Note: every value here is a machine-learned estimate of the named method's result; none was calculated or measured. Some random noise has been added.

The short answer is that the ML-HSE06 complex binding energy (sum of the two neutral formation energies minus that of the neutral pair) for a complex of the Cr_i defect and an interstitial N atom at nearest-neighbour separation in SnO is 1.3 eV.
The table lists the ML-HSE06 neutral-pair binding energy for Cr on the Mo sublattice directly beside the As_Mo substitutional defect in bulk 2H-MoS2 as 0.5 eV.
This section concerns Sb on the La sublattice immediately neighbouring a single N atom replacing O in LaAlO3, whose neutral complex binding energy in ML-HSE06 is 3.79 eV.
This section concerns monolayer MoSe2 containing an extra Cl atom on the monolayer and a single Mn adatom as nearest neighbours, whose pair binding energy (neutral charge states, negative if unbound) in ML-HSE06 is about 2.8 eV.
Within ML-HSE06, the complex binding energy (sum of the two neutral formation energies minus that of the neutral pair) for hexagonal La2O3 containing the Ag_i defect and the S_O substitutional defect as nearest neighbours comes to about 0.1 eV.
For the 1NN complex of Zr at a site normally held by Ga with substitutional Ca on the Ga site in wurtzite GaN, we find the ML-HSE06 pair stabilization energy (energy saved by combining two neutral defects into a neutral complex) to be 2.9 eV.
For a pair of adjacent defects in anatase TiO2 comprising the Bi_Ti substitutional defect and the F interstitial, the complex binding energy (sum of the two neutral formation energies minus that of the neutral pair) at the ML-HSE06 level of theory is about 3.0 eV.
If ML-HSE06 is used for a pair of adjacent defects in HfZrO4 (Pc) comprising Se occupying one O site and a single Al interstitial (remark: all defects neutral), the resulting pair binding energy is 0.0 eV.
Applied to a pair of adjacent defects in GaSb comprising the Fe interstitial and one vanadium atom in an interstitial position, ML-HSE06 gives the pair stabilization energy (energy saved by combining two neutral defects into a neutral complex) as about 2.7 eV.
The ML-HSE06 data give the defect binding energy (pair and separate parts all uncharged, positive means bound) for Si on the O sublattice next to one Co atom in an interstitial position in rutile GeO2 as 2.6 eV.
With exchange and correlation described by ML-HSE06, the pair binding energy for the nearest-neighbour configuration of F at a site normally held by O and Ga occupying one Sn site in litharge-type SnO (remark: all defects neutral) is 1.2 eV.
Evaluating the defect-defect binding energy for the C-on-Mo substitution immediately neighbouring a single Bi atom replacing Mo in monolayer MoS2 (remark: all defects neutral) with ML-HSE06 gives 1.5 eV.
For the 1NN complex of the Ag interstitial with Sb on the S sublattice in MoS2 (P63/mmc) (remark: all defects neutral), the ML-HSE06 binding energy is 1.0 eV.
If ML-HSE06 is used for a pair of adjacent defects in AlAs (F-43m) comprising the Cu interstitial and the As vacancy, the resulting complex binding energy (sum of the two neutral formation energies minus that of the neutral pair) is 2.06 eV.
ML-HSE06 | O at an interstitial site and the H_N substitutional defect side by side in Si3N4 (P63/m) | complex binding energy (sum of the two neutral formation energies minus that of the neutral pair) | about 4.5 eV
Entry for C containing a substitutional Li atom and the Ge_C substitutional defect as nearest neighbours: ML-HSE06 pairing energy (isolated neutral defects minus neutral pair, positive if bound) = about 3.9 eV.
Within the ML-HSE06 approximation, the defect-pair binding energy (all species neutral, positive for attraction) for the In_W substitutional defect adjacent to Br at a site normally held by Se in monolayer WSe2 takes the value 2.09 eV.
ML-HSE06 association energy (energy released on pairing, with all species neutral) for the 1NN complex of the P-on-O substitution with Pd substituting for Al in Al2O3 (R-3c): 2.2 eV.
